B6O(0001) [R-3m] on top of CaGe2O5(10-1) [P-1]; ML-r2SCAN+rVV10 with HSE06 band edges; valence offset (film less substrate) 1.35 eV
As2Te3(001) [C2/m] on top of SiO2(100) [I-42d]; ML-r2SCAN+rVV10 with HSE06 band edges; valence offset (film less substrate) 4.31 eV
LaOCl(001) [P4/nmm] on top of CdTe(100) [F-43m]; ML-r2SCAN+rVV10 with HSE06 band edges; valence offset (film less substrate) -2.89 eV
BiOF(001) [P4/nmm] on top of AgSbF6(110) [Ia-3]; ML-r2SCAN+rVV10 with HSE06 band edges; valence offset (film less substrate) 0.11 eV
SrZn2As2(0001) [P-3m1] on top of Sm2O2Te(103) [I4/mmm]; ML-r2SCAN+rVV10 with HSE06 band edges (remark: 4f levels left out); valence offset (film less substrate) 0.70 eV
SrMg2Bi2(0001) [P-3m1] on top of AlPO4(10-10) [P3121]; ML-r2SCAN+rVV10 with HSE06 band edges; valence offset (film less substrate) 6.62 eV
MgO(100) [Fm-3m] on top of Cu3TaS4(110) [P-43m], lattice match 2; ML-r2SCAN+rVV10 with HSE06 band edges; valence offset (film less substrate) -1.59 eV
CaF2(110) [Fm-3m] on top of KCl(110) [Fm-3m], lattice match 3; ML-r2SCAN+rVV10 with HSE06 band edges; valence offset (film less substrate) -2.16 eV
CsCl(110) [Pm-3m] on top of LaInO3(100) [Pnma]; ML-r2SCAN+rVV10 with HSE06 band edges; valence offset (film less substrate) -1.10 eV
InSe(0001) [P63/mmc] on top of Lu2SiO5(10-1) [C2/c]; ML-r2SCAN+rVV10 with HSE06 band edges; valence offset (film less substrate) 2.31 eV
Fm-3m MgS(100) on Pmc21 AlInN2(010) [wurtzite (10-10)], fit 2; ML-r2SCAN+rVV10 with HSE06 band edges; valence offset (film less substrate) -0.09 eV
CdZnTe2(112) [P-4m2] [zincblende (110)] on top of InAs(110) [F-43m]; ML-r2SCAN+rVV10 with HSE06 band edges; valence offset (film less substrate) -0.17 eV
BeS(110) [F-43m] on top of Si3N4(10-10) [P63/m]; ML-r2SCAN+rVV10 with HSE06 band edges; valence offset (film less substrate) 0.16 eV
Pr2O2Se(01-11) [P-3m1] on top of TiO2(112) [I41/amd]; ML-r2SCAN+rVV10 with HSE06 band edges (remark: 4f levels left out); valence offset (film less substrate) 2.34 eV
Fm-3m SrF2(110) on Fm-3m Cs2PbCl6(110); ML-r2SCAN+rVV10 with HSE06 band edges; valence offset (film less substrate) -0.87 eV
F-43m BeSe(110) on Pm-3m SrZrO3(110); ML-r2SCAN+rVV10 with HSE06 band edges; valence offset (film less substrate) 2.42 eV